Neither calculated nor measured, every value below is a machine-learned model's estimate of what the named method would find. Some random noise has been added.

For the relaxed work of separation (impurity left on the energetically preferred surface) for Ag(111) on LaInO₃(010) (orthorhombic perovskite type) with S at an areal density of 8.8 nm^-2 where the two meet (remark: not checked against measurements), the ML-DFT (r2SCAN) value is 0.6 J/m².
Entry for the complex formed when interstitial N joins a vacancy with three Te on neighbouring lattice sites in diamond-cubic Ge (Fd-3m) (remark: all defects neutral): ML-hybrid DFT (HSE06) stepwise interstitial binding energy = 0.94 eV.
The ML-DFT (r2SCAN) interfacial work of separation (both surfaces relaxed, impurity retained by the one that binds it more strongly) for the interface between Pb(001) and RhSi(110) (FeSi type) containing 3.2 P atoms per square nanometre (remark: not checked against measurements) is 0.5 J/m².
Density functional theory with ML-DFT (r2SCAN) puts the interface segregation energy (lowest-energy interface site minus semiconductor bulk site) for a single Zn interstitial at the plane of contact between YZn (relaxed from COD 1541248) and SiGe(100) (remark: an idealized interface) at -1.52 eV.
For the Pt_i defect at the interface between a-Ba₀.₈La₀.₂O₁.₁ and Si(100) (remark: an idealized interface; a learned potential made the glass), the segregation energy (final minus initial energy as the dopant leaves the semiconductor interior for the best interface site) at the ML-DFT (r2SCAN) level of theory is -0.4 eV.
For a system consisting of Nb_i-Na_i in zinc blende gallium monophosphide, the ML-hybrid DFT (HSE06) association energy for neutral defects (energy cost of separating the pair) is about 0.59 eV.
The ML-DFT (r2SCAN) data give the work of separation (relaxed separated slabs minus the joined interface, per unit area, with the impurity on its preferred side) for K(110) bonded to MoC(101̄1) (tungsten carbide type) with C at 1.50 monolayer coverage in between (remark: not checked against measurements) as 1.0 J/m².
For C on the Si sublattice at the junction of a-SiO₂ and Si(100) (remark: an idealized interface; a learned potential made the glass), the best-site segregation energy at the ML-DFT (r2SCAN) level of theory is -1.0 eV.
According to ML-r2SCAN+rVV10, the work of adhesion (energy per area to part the interface into relaxed surfaces, leaving the impurity where the energy is lower) for an interface holding 9.6 atoms/nm² of O between Sn(100) and MoB₂(101̄4) (rhombohedral MoB₂ type) (remark: this method has passed no lab check, and failed one on pairs that react) equals 1.04 J/m².
Turning to Yb₃Ge₅ (AlB2 type with ordered vacancies) on Si(111) with an extra Hf atom between lattice sites at the interface (remark: an idealized interface), the ML-DFT (r2SCAN) dopant segregation energy (positive if the dopant prefers the semiconductor interior to every interface site) amounts to -1.1 eV.
This section concerns a Zn_Si-Pdᵢ pair in Si, whose binding energy of the complex for neutral defects (positive = bound) in ML-hybrid DFT (HSE06) is 2.0 eV.
Note on CuZn(110) deposited over 0.12 ML of C on Mg-terminated KMgF₃(001) (cubic perovskite type) (remark: this method failed a lab check: a work of adhesion's change between two substrates): relaxed film-substrate work of separation with ML-r2SCAN+rVV10 is 0.4 J/m².
The short answer is that the ML-DFT (r2SCAN) bulk-to-interface transfer energy (dopant energy at the best interface site minus that in the semiconductor) for Mg at a site normally held by Si at the buried interface of LaGe-covered Si(100) (remark: an idealized interface) is -2.0 eV.
For the Cu(001)/V₂O₅(001) (shcherbinaite type) interface with S at an areal density of 13.1 nm^-2 (remark: not checked against measurements), ML-DFT (r2SCAN) gives the relaxed film-substrate work of separation as 0.0 J/m².
